Predictions of a model fitted to DFT for possibly hypothetical materials (not calculations).

When Ge$_{14}$H$_{34}$N$_4$Se$_4$ (#2) is calculated with ML-r²SCAN+rVV10 shifted to the HSE06 gap, the theoretical maximum power conversion efficiency of a 0.5 μm thick solar cell from direct absorption is 4 %.

When F$_5$HNa$_6$ (#81) is calculated with ML-r²SCAN shifted to the HSE06 gap, the theoretical maximum power conversion efficiency of a 0.5 μm thick solar cell from direct absorption is 0 %.

We ran ML-r²SCAN shifted to the HSE06 gap on Cu$_2$F$_8$LiPr (#97) and found that its theoretical maximum power conversion efficiency of a 0.5 μm thick solar cell from direct absorption is 0 %.

When Ba10Ca5Lu6Se24 (Cmce) is calculated with ML-r²SCAN+rVV10 shifted to the HSE06 gap, the theoretical maximum power conversion efficiency of a 0.5 μm thick solar cell from direct absorption is 5 %.

We ran ML-r²SCAN+rVV10 shifted to the HSE06 gap on Li$_2$PdBr$_4$ (lithium tetrabromopalladate) (#12) and found that its theoretical maximum power conversion efficiency of a 0.5 μm thick solar cell from direct absorption is 6 %.

When Ga$_7$H$_{10}$N$_6$O$_8$S (#2) is calculated with ML-r²SCAN+rVV10 shifted to the HSE06 gap, the theoretical maximum power conversion efficiency of a 0.5 μm thick solar cell from direct absorption is 0 %.

When AgCl$_{12}$In$_2$Na$_3$Rb$_2$ (#1) is calculated with ML-r²SCAN+rVV10 shifted to the HSE06 gap, the theoretical maximum power conversion efficiency of a 0.5 μm thick solar cell from direct absorption is 0 %.

When Ga2CuAsP2O12 (P-1) is calculated with ML-r²SCAN+U shifted to the HSE06 gap, the theoretical maximum power conversion efficiency of a 0.5 μm thick solar cell from direct absorption is 2 %.